ML estimates for possibly hypothetical materials.

With ML-r2SCAN with HSE06 band edges, we obtain for an Y interstitial in indium tungsten oxide (In$_{2}$WO$_{6}$) (Pmn2$_{1}$, no. 31) (growth conditions most conducive to defect formation) (remark: further charges may be stable) an E$_{form}$ (E$_{F}$ at midgap) of -0.20 eV.
Calculations on amorphous Ga54La46 oxide with ML-DFT-r2SCAN (remark: a learned potential made the glass) yield an estimated band gap (tail states included) of 3.71 eV.
With ML-DFT-r2SCAN, we obtain for Pb$_{2}$Cu(GaO$_{3}$)$_{2}$ (P2$_{1}$/c, no. 14) (300 K) a lattice thermal conductivity κ$_{l}$ in the absence of isotopic disorder of 1.75 W/(m·K).
With ML-r2SCAN+rVV10 on a learned potential's paths, we obtain for vacancy-mediated Se self-diffusion in barium selenide (BaSe) (Fm$\bar{3}$m, no. 225) (ion charge: -2, path: the easiest) an E$_{m}$ of 1.60 eV.